Surrogate-model predictions

We ran ML-estimated r²SCAN on Al-vacancy-assisted migration of Al-site Cd in θ-Al2O3 (q=-4) and found that its migration barrier is 2.51 eV.

When a nearest-neighbor C_i–H_i pair in monoclinic HfO2 is calculated with ML-HSE06, the binding energy (positive if they attract) (C_i(-2) + H_i(+1) → C_i–H_i(-1)) is 1.85 eV.

When a nearest-neighbor V_Si–Cr_i pair in 4H-SiC (space group #186) is calculated with estimated HSE06 (remark: shallow levels aren't counted), the transition level above valence band (-1/-2) is 2.33 eV.

We ran estimated HSE06 on a nearest-neighbor Mo_Ga–K_i pair in monoclinic Ga2O3 (remark: shallow levels aren't counted) and found that its transition level below conduction band (+2/+1) is 1.47 eV.

When a nearest-neighbor Si_Ga–Ni_i pair in GaN is calculated with ML-HSE06, the binding energy (positive if they attract) (Si_Ga(+1) + Ni_i(+2) → Si_Ga–Ni_i(+3)) is -1.25 eV.

We ran ML-HSE06 on a nearest-neighbor Be_Si–Mg_Si pair in low quartz (SiO2) (remark: shallow levels aren't counted) and found that its transition level below conduction band (+1/0) is 6.96 eV.

When a nearest-neighbor As_N–Sn_B pair in c-BN is calculated with estimated HSE06 (remark: shallow levels aren't counted), the transition level above valence band (+2/+1) is 0.42 eV.

When interstitial Fe next to interstitial vanadium (V, which isn't a vacancy) in diamond cubic Si (space group Fd-3m) is calculated with ML-predicted HSE06 (remark: shallow levels aren't counted), the transition level above valence band (+2/+1) is 0.31 eV.

We ran ML-HSE06 on a nearest-neighbor P_Zr–Re_Zr pair in m-ZrO2 (remark: shallow levels aren't counted) and found that its transition level above valence band (-2/-3) is 4.84 eV.

When As on Y's site next to Ca on Y's site in cubic Y2O3 (space group Ia-3) is calculated with ML-estimated HSE06, the binding energy (positive if they attract) (As_Y(0) + Ca_Y(-1) → As_Y–Ca_Y(-1)) is 0.21 eV.

When substitutional Ga on the Al site paired with a vanadium interstitial in AlN is calculated with surrogate HSE06, the binding energy (positive if they attract) (Ga_Al(0) + vanadium_i(+2) → Ga_Al–vanadium_i(+2)) is 0.07 eV.